formula & space group & system & theory & lattice thermal conductivity without isotope scattering [W m⁻¹ K⁻¹] \\
\hline
Bi$_{2}$YO$_{6}$ & P-1 & temperature: 300 K & ML-r2SCAN+rVV10 & 3.3 \\